- F-43m CdTe(100)/P-3m1 Cs2PtC2(10-10) interface: ML-r2SCAN+rVV10 with HSE06 band edges band offset VBM(CdTe) − VBM(Cs2PtC2) -1.33 eV
- La2B2O5 [#74], (010) slab: ML-DFT (r2SCAN) DFT-r2SCAN adsorption energy of atomic hydrogen -0.05 eV
- LaNiB [P21/c], (001) surface: ML-DFT (r2SCAN) work function φ 2.62 eV
- V2Cu2Si6S8O9 [#109]: ML-hybrid DFT (HSE06) ε∞ 3.56
- Zn [#141], isolated Y solute atom: ML-DFT (r2SCAN) enthalpy of solution from the pure element -0.81 eV
- Cs11Tl2Fe4Rh3Br34 [#215]: ML-r2SCAN+U+rVV10 electron effective mass 6.6 mₑ
- Cr4Cd2Cu3Bi3Se14 [#62], copper self-interstitial, at the chemical potential limit most favorable to the defect: ML-r2SCAN+rVV10 with HSE06 band edges (remark: further charges may be stable) energy of defect formation with the Fermi level at the gap centre 0.66 eV
- FrLiZnTe2 [#119]: ML-r2SCAN+rVV10 estimated band-gap energy 2.01 eV
- a-Al–Ta–Ti–Ge–O (15.6 at.% Al, 11.9 at.% Ta, 4.8 at.% Ti, 1.7 at.% Ge and 66 at.% O): ML-r2SCAN+rVV10 (remark: a learned potential made the glass) Young's modulus (Y) 116 GPa
- Ba4Nb2WO12 [R3m]: ML-DFT (r2SCAN) electron effective mass 1.78 mₑ
- HoSeF [#129]: ML-DFT (r2SCAN) (remark: without LO-TO splitting) highest-frequency Γ mode without LO–TO splitting 339 cm⁻¹
- a-La–Al–Hf–O (20.5 at.% La, 12 at.% Al, 6.2 at.% Hf and 61.2 at.% O): ML-DFT (r2SCAN) (remark: a learned potential made the glass) zero-frequency dielectric constant 19.6
- MnIn4 [#229], In–Mn antisite pair, charge: 0: ML-DFT (r2SCAN) formation energy of a close antisite pair 2.39 eV
- La7HoSc8O24 [#11]: ML-DFT (r2SCAN) static dielectric constant ε0 32.3
- a-Hf–Y–O (29.4 at.% Hf, 4.8 at.% Y and 65.9 at.% O): ML-r2SCAN with HSE06's shift (remark: a learned potential made the glass; this method failed a lab check) estimated Eg (Tauc) 5.49 eV
- Rb4Ce3NpAuS9 [#82]: ML-DFT (r2SCAN) compression modulus 39.8 GPa